# Learned estimates of DFT results for real and hypothetical materials

Q: What does ML-DFT-r2SCAN give for a Pd2Ge contact on AlGaSb2(001)?
A: The interface energy is 0.35 J m⁻².

Task: estimate the ML-r²SCAN with HSE06 band edges result for a Ga vacancy defect in Ga4GeO8 in C2/m (at the defect's most favorable μ limit) (remark: further charges may be stable).
Answer: defect formation enthalpy with the Fermi energy at midgap 4.71 eV

Task: estimate the ML-r²SCAN with HSE06 band edges result for interstitial Si in In2SiSe in I-42d (remark: further charges may be stable).
Answer: acceptor level (0/-1) above Ev 1.13 eV

Task: estimate the ML-r²SCAN+rVV10 result for Mn9Fe3Si2Au6 in Cmmm.
Answer: E_form -0.21 eV atom⁻¹

Q: What does ML-r²SCAN with HSE06 band edges give for a TiC contact on AlN(10-10) (remark: this method failed a lab check)?
A: The Schottky barrier Φn is 2.26 eV.

Q: What does ML-DD-r²SCANH with spin-orbit coupling give for LaInSiSe2O3 in P21?
A: The predicted VBM–CBM gap is 3.35 eV.

Q: What does ML-r²SCAN+rVV10 give for the Sn(101)–single-layer PtS2 interface?
A: The Wad (unrelaxed) is 0.48 J m⁻².

Q: What does ML-r²SCAN+rVV10 give for melt-quenched amorphous Si0.84Mg0.1Ge0.06O1.9 (remark: a learned potential made the glass)?
A: The Young's modulus E is 68 GPa.